Estimates for ideal, clean interfaces

Within ML-estimated r²SCAN+rVV10, rhombohedral HgIn(011̄2)/rhombohedral RbTbS₂(101̄4) (remark: this method failed a lab check: work of separation) is found to have an interfacial work of separation of 0.61 J m⁻².
Pnma GdScO3(110) on Pna21 MgSiN2(010) was studied in ML-estimated r²SCAN+rVV10, where its interfacial work of separation equals 2.15 J m⁻².